Predictions of a model fitted to DFT for possibly hypothetical materials (not first-principles results):

MgRh4Sn6 (space group #121) by ML-DFT-r2SCAN → lowest unscreened intraband plasma energy over electric-field directions 2.12 eV
Y2Ni2Al3 (space group #12) by ML-DFT-r2SCAN → lowest unscreened intraband plasma energy over electric-field directions 3.23 eV
MgPdAl (space group Pnma) by ML-DFT-r2SCAN → lowest unscreened intraband plasma energy over electric-field directions 4.87 eV
ZnSn3 (space group #139) by ML-DFT-r2SCAN → lowest unscreened intraband plasma energy over electric-field directions 9.35 eV